Predictions of a model fitted to DFT for known or invented materials:

1. Ag1 Ba1 Pt1 Sb2 (P4/nmm): ML-r²SCAN+rVV10 Pugh's ratio B/G 2.37
2. Fe1 H4 N3 O1 S5 (Pnma): ML-r²SCAN+rVV10 Θ_D from the first moment of the phonon DOS 1398 K
3. As2 B1 K3 (C2/c): ML-r²SCAN+rVV10 phonon contribution to the Helmholtz free energy (T = 50 K) 32.9 meV atom⁻¹
4. Au2 Pt1 Sn3 (R-3c): ML-r2SCAN meta-GGA DOS at E_F 0.349 per eV per atom
5. As4 In2 Mg1 Si1 (I-42m): ML-r²SCAN+rVV10 and r²SCAN maximum harvesting FOM (e_31,f)²/(ε_0ε_r) 0.09 GPa
6. Br6 Fr2 K1 Sc1 (Fm-3m): ML-r²SCAN+rVV10 ΔE to next CB 0.00 eV
7. Be1 In4 Se9 Zn2 (I-4m2): ML-r²SCAN+rVV10 stiffness coefficient c12 34 GPa
8. ZnSnP2 (zinc tin phosphide) (Pna21): ML-r2SCAN meta-GGA phonon contribution to the Helmholtz free energy (T = 50 K) 40.3 meV atom⁻¹
9. O4 Pd1 Si1 (I41md): ML-HSE06 hybrid DFT birefringence δ 0.256
10. Ba10 In3 Mn2 Re5 (P4/nmm): ML-r²SCAN+rVV10 P(E_F) 3 %
11. Ag5 In1 Th6 (P-4): ML-r2SCAN meta-GGA absorptive part of the interband relative permittivity at 3 eV 9.0
12. H16 S18 (P21/c): ML-r²SCAN+rVV10 energy separation ΔE to the next valence band 0.001 eV